Approximate values from a learned model for known or invented materials.

At the ML model of the study of adsorption in HSE06 (starting from r2SCAN's structures) level, the (100) face of monoclinic Pd8Pt2Cu (C2/m) shows a C adsorption energy (HSE06) of 2.11 eV.